Machine-learning estimates for possibly hypothetical materials.

ML-r2SCAN+U run on CuMgCoO₄ in Imma finished: electron effective mass = 1.8 mₑ
ML-r2SCAN+rVV10 run on Tl3ZrC3S8 in R-3m finished: electron effective mass = 0.9 mₑ
ML-r2SCAN run on Ra3(AsO4)2 in R-3m finished: electron effective mass = 0.4 mₑ
ML-r2SCAN+rVV10 run on cesium tetrafluoroaluminate in I422 finished: electron effective mass = 0.5 mₑ
ML-r2SCAN run on CaTaNF₄ in R3m finished: electron effective mass = 2.5 mₑ
ML-r2SCAN+rVV10 run on GaS₂ in Pbcn finished: electron effective mass = 0.6 mₑ
ML-r2SCAN run on aluminium vanadate in P6₃mc finished: electron effective mass = 7 mₑ
ML-r2SCAN run on AgGe₂BO₆ in C2/c finished: electron effective mass = 0.5 mₑ
ML-r2SCAN run on Ra3SrPo4 in Cmmm finished: electron effective mass = 0.3 mₑ
ML-r2SCAN+U run on Bi₂Ga₂Cr₂O₉ in Pbam finished: electron effective mass = 0.8 mₑ
ML-r2SCAN+rVV10 run on Y₃ScO₄Br₄ in Amm2 finished: electron effective mass = 2.3 mₑ
ML-r2SCAN run on AcSm2Mn3Al3O15 in P21/m finished: electron effective mass = 1.9 mₑ
ML-r2SCAN run on BaEr2CuO5 in Pnma finished: electron effective mass = 15 mₑ
ML-r2SCAN+rVV10 run on K₂Cu₂CeSe₄ in C2/m finished: electron effective mass = 25 mₑ
ML-r2SCAN run on Sr₃ZnB₅O₁₀(PO₄) in Pmn2₁ finished: electron effective mass = 0.6 mₑ
ML-r2SCAN run on MgZnBi4Ir2O12 in P21/c finished: electron effective mass = 4 mₑ
ML-r2SCAN run on K₃AsO₃S in R3c finished: electron effective mass = 0.5 mₑ
ML-r2SCAN run on Cs₃InGa₈ in I4̄m2 finished: electron effective mass = 0.22 mₑ
ML-r2SCAN run on strontium gallium tantalate in R3̄m finished: electron effective mass = 1.2 mₑ
ML-r2SCAN+rVV10 run on Rb₃GaBi₂ in Ibam finished: electron effective mass = 0.11 mₑ
ML-r2SCAN+rVV10 run on C₂H₈Mn₂N₂Se₂ in Pbca finished: electron effective mass = 4 mₑ
ML-r2SCAN run on Sn₂P₂S₇ in P1̄ finished: electron effective mass = 0.9 mₑ
ML-r2SCAN run on Ba₂VO₃(PO₄) in Cm finished: electron effective mass = 9 mₑ
ML-r2SCAN+rVV10 run on BaSiP2 in I-42d finished: electron effective mass = 0.4 mₑ